KAgYBr5 (C2/c) by ML-r²SCAN+rVV10 shifted to the HSE06 gap → direct-transition absorption onset at α = 10 × 10⁴ cm⁻¹ 5.02 eV
LaScO3 (Pnma) by ML-r²SCAN shifted to the HSE06 gap + spin-orbit coupling → direct-transition absorption onset at α = 10 × 10⁴ cm⁻¹ 6.11 eV
Mn3EuBr4F4 (P4mm) by ML-r²SCAN shifted to the HSE06 gap → direct-transition absorption onset at α = 10 × 10⁴ cm⁻¹ 4.95 eV
Rb₂InUP₄ (P2/m, No. 10) by ML-r²SCAN+rVV10 shifted to the HSE06 gap → direct-transition absorption onset at α = 10 × 10⁴ cm⁻¹ 1.82 eV